Rough figures, taken from calculations and perturbed at random

[approximate HSE06 hybrid DFT] HfO2 (Pca21), Sr on Hf's site next to a vacancy of O: trap level Et − Ev (-2/-4) = 5.59 eV